* Mn$_3$Cr$_2$Pt (space group P4/mmm, No. 123): ML-r2SCAN net magnetization 0.443 T
* Au$_6$CoLaC$_6$ (space group P3m1, No. 156): ML-r2SCAN net magnetization 0.010 T
* V$_6$Mn$_3$Ho$_2$Te$_{13}$ (space group Cm, No. 8): ML-PBEsol (remark: 4f moments left out) net magnetization 0.044 T
* MoO$_2$F (space group P4/mmm, No. 123): ML-r2SCAN+rVV10 net magnetization 0.005 T